Task: estimate the ML-HSE06+SOC result for the junction between GaAs and CdSSe (Se fraction 0.25) (substrate: InP(001)) (remark: this method failed a lab check).
Answer: valence band discontinuity ΔE_v (positive if higher in GaAs) 1.29 eV